Neural-network predictions for possibly hypothetical materials.

| compound | symmetry | case | theory | remark | result |
|---|---|---|---|---|---|
| H dissolved in Ni at 750 K | - | - | ML-DFT-r2SCAN | - | ΔG_seg at grain boundaries -0.3 eV |
| hexagonal Pd1 Sn1 Tb1 | P-62m, No. 189 | - | ML-DFT-r2SCAN | - | room-temperature resistivity 35 uOhm cm |
| FrGe3As3 | Pmc21 | - | ML-DFT-HSE06 | - | predicted bandgap 1.4 eV |
| AlAsSb (Sb content 81.25%)/MgS0.8125Se0.125Te0.0625 interface, pseudomorphic on InP(001) | - | - | ML-HSE06 with spin–orbit coupling | this method failed a lab check | conduction band step from the first layer to the second layer 0.0 eV |
| BaSi6N8 | Imm2 | O on N's site, in the growth that favours it most | ML-r²SCAN with HSE06 band edges | further charges may be stable | energy of defect formation with the Fermi level at the gap centre 0.0 eV |
| Li4Ti11O24 | P1 | - | ML-DFT-r2SCAN | - | shear elastic modulus 60 GPa |
| BiAl0.75Sc0.25O3/calcium stannate interface, pseudomorphic on KNb0.75Sb0.25O3(001) | - | - | an ML model of a dielectric-dependent hybrid with spin–orbit coupling | this method failed a lab check | valence band step from the second layer to the first layer 1.4 eV |
| GaPSb (Sb content 62.5%)/magnesium sulfide interface, pseudomorphic on InP(001) | - | - | ML-HSE06 with spin–orbit coupling | this method failed a lab check | conduction band step from the first layer to the second layer 0.4 eV |